{"formula": "MgAlBi8Pt2Au4", "sg": "P4/mmm", "xc": "ML-DFT-r2SCAN", "plasma frequency [eV]": 4.74}
{"formula": "Ca₈ZnSn₂", "sg": "C2/m", "xc": "ML-DFT-r2SCAN", "plasma frequency [eV]": 1.73}
{"formula": "Cu₆CoWSe₈", "sg": "P4̄m2", "xc": "ML-DFT-r2SCAN", "plasma frequency [eV]": 0.92}
{"formula": "LaZn₂GaSi", "sg": "I4mm", "xc": "ML-DFT-r2SCAN", "plasma frequency [eV]": 3.95}
{"formula": "TmCoZn", "sg": "Pnma", "xc": "ML-DFT-r2SCAN", "plasma frequency [eV]": 2.64}
{"formula": "Ti5Ga3Co2Ge2Mo3C3", "sg": "P4mm", "xc": "ML-DFT-r2SCAN", "plasma frequency [eV]": 2.34}
{"formula": "Sr₂Pt₆ZnAs", "sg": "C2/m", "xc": "ML-DFT-r2SCAN", "plasma frequency [eV]": 2.97}
{"formula": "BaCaAu₂Ga", "sg": "I4̄m2", "xc": "ML-DFT-r2SCAN", "plasma frequency [eV]": 3.75}